Estimates, from a fitted model

Recall: the ML-estimated linear thermal expansion coefficient of V2GaCa0.7N0.3 is 9.3 ppm/K.
Recall: the ML-estimated linear thermal expansion coefficient of O8RuW2 is 4.9 ppm/K.
Recall: the ML-estimated linear thermal expansion coefficient of K3YbAs2O8 is 13.0 ppm/K.
Recall: the ML-estimated linear thermal expansion coefficient of NaTa0.16V0.84O3 is 23.2 ppm/K.